ML estimates

Formula	Symmetry	Case	Functional	Remark	Result
cubic ScAl3(100)/hexagonal Li3N(10-10) stack	-	-	ML-r2SCAN+rVV10 with HSE06 band edges	this method failed a lab check	electron barrier 0.10 eV
NaZnMoO4(OH)	Pnma	-	ML-r2SCAN	-	shear modulus 28.8 GPa
amorphous Cu0.38Sr0.37H0.18N0.07 (ρ = 2.226 g/cm³)	-	-	ML-r2SCAN+rVV10	a learned potential made the glass	Young's modulus 44.8 GPa
I41md TaAs(001) on R-3m NaTmS2(0001)	-	-	ML-r2SCAN+rVV10 with HSE06 band edges	this method failed a lab check; 4f levels left out	electron barrier 1.32 eV
Ba3Fe2TeO9	P63mc, #186	-	ML-r2SCAN+U	-	bulk modulus 119 GPa
A15 W	-	dilute Al impurity	ML-r2SCAN	-	heat of solution from its element 0.01 eV
Li2MgSnS4	I-42m, #121	(001) facet	ML-RPBE	-	adsorption energy of H by RPBE 1.12 eV
Ta4Ni2N	Fd-3m, #227	N vacancy (V(N)) diffusion, path: the easiest	ML-r2SCAN on a learned potential's paths	-	migration barrier 3.56 eV